Rough figures, taken from calculations and perturbed at random

crystal & space group & case & functional & remark & result \\
\hline
diamond-cubic Ge & Fd-3m & P on Ge's site next to P on Ge's site & approximate HSE06 & - & (2+/+) CTL above the VBM -0.01 eV \\
AlN & - & O_N–Zr_Al complex & approximate HSE06 & - & (0/-) CTL above the VBM 4.66 eV \\
bromellite (BeO) & - & V_Be–V_O complex & approximate HSE06 & - & (-/2-) CTL above the VBM 5.64 eV \\
4H-SiC & No. 186 & Be_Si–O_i complex & approximate HSE06 & Be_Si–O_i can rearrange into a lower defect; at or just beyond a band edge in HSE06 & (+/0) CTL above the VBM -0.39 eV \\
HfZrO4 & Pc & La on Zr's site next to N on O's site, an ordered alloy & approximate HSE06 & - & (+/0) CTL above the VBM 2.03 eV \\
fluorite CaF2 & - & Y_Ca–Y_Ca complex & approximate HSE06 & the host may rearrange around Y_Ca–Y_Ca(-1); the host may rearrange around Y_Ca–Y_Ca(-2) & (-/2-) CTL above the VBM 8.91 eV \\
cuprite Cu2O & - & H_i & approximate HSE06 & - & (+/0) CTL above the VBM 0.69 eV \\
CuAu-I ordered In0.5Ga0.5As & No. 115 & Sn_In–V_As complex, ordered arrangement of the alloy atoms & approximate HSE06 & - & (2+/0) CTL above the VBM 0.45 eV \\
MgO & - & Ti_Mg–H_i complex & approximate HSE06 & - & (0/-) CTL above the VBM 5.75 eV \\
InP & - & P_In–S_P complex & approximate HSE06 & at or just beyond a band edge in HSE06 & (2+/+) CTL above the VBM 0.06 eV \\
monoclinic HfO2 & No. 14 & V_O–H_i complex & approximate HSE06 & - & (-/2-) CTL above the VBM 5.25 eV \\
GaN & - & Ca_Ga–Li_i complex & approximate HSE06 & - & (+/0) CTL above the VBM 0.66 eV \\
beta-Si3N4 & - & C_Si–P_Si complex & approximate HSE06 & C_Si–P_Si(-5) can rearrange into a lower defect; C_Si–P_Si(-5) has rearranged away from the named sites; the host may rearrange around C_Si–P_Si(-5); C_Si–P_Si(-5) may not be converged; some electrons of C_Si–P_Si(-5) may be the host's own & (3-/5-) CTL above the VBM 4.62 eV \\
baddeleyite (ZrO2) & - & Ca_Zr–Ta_Zr complex & approximate HSE06 & - & (-/2-) CTL above the VBM 5.04 eV \\
sphalerite (ZnS) & - & Cl_S–V_S complex & approximate HSE06 & the host may rearrange around Cl_S–v_S(0); the host may rearrange around Cl_S–v_S(-1) & (0/-) CTL above the VBM 2.63 eV \\
sinoite (Si2N2O) & - & P_Si–H_i complex & approximate HSE06 & - & (0/2-) CTL above the VBM 5.25 eV \\